Estimates for ideal, clean interfaces

Within ML-predicted r²SCAN+rVV10, Pt(001) on Ga-ended Ti2GaC(0001) (211 MAX structure) (remark: this method has passed no lab check, and failed one on pairs that react) is found to have an ideal work of separation (W_sep) of 4.88 J/m2.
Pnma PtGe(001) on P4/mmm CoPt(001) was studied in ML-predicted r²SCAN+rVV10, where its separation work equals 3.13 J/m2.
Within ML-predicted r²SCAN+rVV10, the MoP(101̄0)/TiTc(110) interface is found to have a separation work of 4.58 J/m2.
the Pt(001)–SrMoO₃(110) interface was studied in ML-predicted r²SCAN+rVV10 (remark: this method has passed no lab check, and failed one on pairs that react), where its ideal work of separation (W_sep) equals 2.28 J/m2.
Within ML-predicted r²SCAN+rVV10, the YB₄(100)/In₆S₇(101) interface (remark: this method failed a lab check: work of separation) is found to have a separation work of 1.62 J/m2.
the CuZn(110)–corundum-structured Al₂O₃(011̄2) interface was studied in ML-predicted r²SCAN+rVV10 (remark: this method failed a lab check: a work of adhesion's change between two substrates), where its ideal work of separation (W_sep) equals 0.97 J/m2.
the Cu(100)/Li₃PO₄(100) interface was studied in ML-predicted r²SCAN+rVV10 (remark: this method failed a lab check: work of separation), where its separation work equals 0.58 J/m2.
Al(111) on NbSi2(0001) (C40 structure) was studied in ML-predicted r²SCAN+rVV10 (remark: this method has passed no lab check, and failed one on pairs that react), where its ideal work of separation (W_sep) equals 2.71 J/m2.
the GaAs(110)/CaZrO₃(010) interface was studied in ML-predicted r²SCAN+rVV10, where its separation work equals 0.93 J/m2.
Within ML-predicted r²SCAN+rVV10, TiAl(101) on LaB6(111) (calcium hexaboride structure) (remark: this method has passed no lab check, and failed one on pairs that react) is found to have an ideal work of separation (W_sep) of 2.81 J/m2.
the Zr₃O(0001)/Pd(111) interface was studied in ML-predicted r²SCAN+rVV10, where its separation work equals 5.27 J/m2.
Within ML-predicted r²SCAN+rVV10, the VB₂(101̄2)/Ba₂ZnN₂(001) interface (remark: this method failed a lab check: work of separation) is found to have a separation work of 1.78 J/m2.
Within ML-predicted r²SCAN+rVV10, the TiGa₃(001)/SrCuAs(101̄0) interface (remark: this method failed a lab check: work of separation) is found to have a separation work of 1.61 J/m2.
Within ML-predicted r²SCAN+rVV10, the Nb₅B₆(010)/trigonal La₂O₃(0001) interface (remark: this method failed a lab check: work of separation) is found to have a separation work of 2.23 J/m2.
Within ML-predicted r²SCAN+rVV10, the MoGe₂(100)/Ti₃O(0001) interface is found to have a separation work of 4.05 J/m2.
the Li₂Se(111)/Bi₂Se₃(0001) interface was studied in ML-predicted r²SCAN+rVV10, where its separation work equals 0.37 J/m2.
Ca(001) on NiGe(011) (MnP structure) was studied in ML-predicted r²SCAN+rVV10 (remark: this method has passed no lab check, and failed one on pairs that react), where its ideal work of separation (W_sep) equals 2.26 J/m2.
Within ML-predicted r²SCAN+rVV10, the Ru₂Si(100)/TaNi₃(001) interface is found to have a separation work of 4.91 J/m2.
the MgRh₂O₄(100)/Te(101̄0) interface was studied in ML-predicted r²SCAN+rVV10, where its separation work equals 1.6 J/m2.
the NbSe₂(0001)/IrGe₄(0001) interface was studied in ML-predicted r²SCAN+rVV10, where its separation work equals 1.31 J/m2.
Within ML-predicted r²SCAN+rVV10, the AgIn₅Se₈(001)/ZnGa₂O₄(100) interface is found to have a separation work of 0.61 J/m2.
the Ni₃S₂(011̄2)/Sr₃As₄(010) interface was studied in ML-predicted r²SCAN+rVV10 (remark: this method failed a lab check: work of separation), where its separation work equals 1.73 J/m2.
Within ML-predicted r²SCAN+rVV10, the RuAl(110)–La₂SiO₅(100) interface (remark: this method failed a lab check: a work of adhesion's change between two substrates) is found to have an ideal work of separation (W_sep) of 1.12 J/m2.
Within ML-predicted r²SCAN+rVV10, Pm-3m VIr3(110) on R-3c NdAlO3(10-14) (remark: this method failed a lab check: work of separation) is found to have a separation work of 2.34 J/m2.